These calculated values have been blurred a little, so none is exact

wurtzite GaN, Ca on Ga's site next to Mg on Ga's site | approximate HSE06 | binding energy (positive if they attract) (Ca_Ga(0) + Mg_Ga(-1) → Ca_Ga–Mg_Ga(-1)) 0.05 eV
α-quartz SiO2, nearest-neighbour pair of an interstitial H atom and S at a site normally held by O | approximate HSE06 | binding energy when E_F lies at mid-gap 0.77 eV
Hf0.5Zr0.5O2 in hafnia's polar orthorhombic form, with Hf and Zr in alternate (001) planes, nitrogen replacing an oxygen atom beside magnesium in place of one hafnium atom | approximate HSE06 | fixed-charge binding energy for Mg_Hf(-2) + N_O(+1) → Mg_Hf–N_O(-1) 0.59 eV